Task: estimate the ML-r²SCAN result for LaAlGe<sub>3</sub> [R3m].
Answer: bulk modulus K 70 GPa

Q: What does ML-r2SCAN with hybrid band edges give for amorphous Si<sub>0.8</sub>Lu<sub>0.2</sub>O<sub>1.9</sub> on a ML WS<sub>2</sub> substrate (remark: a learned potential made the glass; this method failed a lab check)?
A: The ΔE<sub>c</sub> (barrier for electrons) is 2.42 eV.

Q: What does ML-RPBE give for a (1 1 0)-oriented PdCuMg<sub>2</sub> surface [P4/mmm]?
A: The E<sub>ad</sub> of N using RPBE is 0.54 eV.

Q: What does ML-r2SCAN+rVV10 give for tin-germanium-tellurium-selenium glass (17 at.% Sn, 20 at.% Ge, 59 at.% Te and 4 at.% Se) (remark: a learned potential made the glass)?
A: The mass density is 5.68 g cm⁻³.

Task: estimate the ML-r²SCAN result for CaMgSi<sub>2</sub>As<sub>4</sub> [I-4] (remark: without LO-TO splitting).
Answer: highest Γ-point phonon frequency 401 cm-1

Q: What does ML-r²SCAN give for RaSr<sub>3</sub>Sc<sub>2</sub>Ta<sub>2</sub>O<sub>12</sub> [Fdd2]?
A: The formation energy from the elements is -3.47 eV atom⁻¹.

Q: What does ML-r²SCAN give for Pt<sub>2</sub>GaAl<sub>4</sub> [R-3m]?
A: The plasma frequency is 6.67 eV.

Q: What does ML-r²SCAN give for Mg2WC2 [R3m]?
A: The predicted bandgap is 0.00 eV.

Q: What does ML-r²SCAN give for K<sub>2</sub>Cu<sub>2</sub>TiSe<sub>4</sub> [P4<sub>2</sub>/mcm]?
A: The predicted bandgap is 1.58 eV.

Task: estimate the ML-r2SCAN+rVV10 with HSE06 band edges result for a film of Ta<sub>2</sub>Se (001) [P4/nmm] on Ga<sub>2</sub>Te<sub>5</sub> (100) [I4/m] (remark: this method failed a lab check).
Answer: electron injection barrier 0.12 eV

Task: estimate the ML-r²SCAN result for Sr2PtZn4Ge3 [P-4m2].
Answer: plasma frequency 4.19 eV

Task: estimate the ML-r²SCAN result for LiTlZn<sub>2</sub>O<sub>4</sub> [I-42m].
Answer: average electron effective mass 0.208 mₑ

Task: estimate the ML-HSE06 result for Cs<sub>4</sub>LiI<sub>5</sub> [R-3m].
Answer: predicted bandgap 4.77 eV

Task: estimate the ML-r²SCAN result for Al-Zn-Sn-Ga-O glass (cation ratio Al:Zn:Sn:Ga = 35:33:19:13) (remark: a learned potential made the glass).
Answer: zero-frequency dielectric constant 11.5

Q: What does ML-HSE06 give for a (2 1 2)-oriented Sr<sub>3</sub>ScTa<sub>2</sub>Fe<sub>2</sub>O<sub>12</sub> surface [P-1] (from the bulk band edges)?
A: The IP is 4.58 eV.

Task: estimate the ML-r²SCAN result for TbCo2Ni2B [Cmm2].
Answer: bulk modulus K 170 GPa